Within ML-r2SCAN, Sb3Ru on amorphous ZrO2 with 4.5 O/nm² between them (remark: a learned potential made the glass) is found to have a unrelaxed work of separation of 1.89 J/m². Lu on amorphous HfO2 was studied in ML-r2SCAN (remark: a learned potential made the glass), where its unrelaxed work of separation equals 4.46 J/m². a crystalline Zr3TaN4/amorphous ZrO2 gate stack was studied in ML-r2SCAN (remark: a learned potential made the glass), where its unrelaxed work of separation equals 1.98 J/m². Within ML-r2SCAN, crystalline Lu on amorphous HfSiO4 with 4.5 O/nm² between them (remark: a learned potential made the glass) is found to have a unrelaxed work of separation of 3.60 J/m². Co3Au on amorphous HfO2 with 7 O/nm² between them was studied in ML-r2SCAN (remark: a learned potential made the glass), where its unrelaxed work of separation equals 2.51 J/m². Within ML-r2SCAN, IrCr on amorphous SiO2 (remark: a learned potential made the glass) is found to have a unrelaxed work of separation of 1.13 J/m². a Si3Pt/amorphous HfO2 gate stack was studied in ML-r2SCAN (remark: a learned potential made the glass), where its unrelaxed work of separation equals 2.25 J/m². Within ML-r2SCAN, RuY on amorphous SiO2 (remark: a learned potential made the glass) is found to have a unrelaxed work of separation of 2.14 J/m². a Zr3Ni/amorphous SiO2 gate stack was studied in ML-r2SCAN (remark: a learned potential made the glass), where its unrelaxed work of separation equals 2.88 J/m². a Ru3La/amorphous HfO2 gate stack, with 2 O/nm² at the interface was studied in ML-r2SCAN (remark: a learned potential made the glass), where its unrelaxed work of separation equals 2.90 J/m². a Ga3Y/amorphous HfSiO4 gate stack was studied in ML-r2SCAN (remark: a learned potential made the glass), where its unrelaxed work of separation equals 1.32 J/m². Within ML-r2SCAN, a crystalline Ni3Tc/amorphous ZrO2 gate stack, with 4.5 O/nm² at the interface (remark: a learned potential made the glass) is found to have a unrelaxed work of separation of 2.57 J/m².